# Approximate values from a learned model for real and hypothetical materials (not calculations)

Calculations on Sc3Mg2Cu3 in Immm with ML-r2SCAN yield a plasma frequency of 4.20 eV.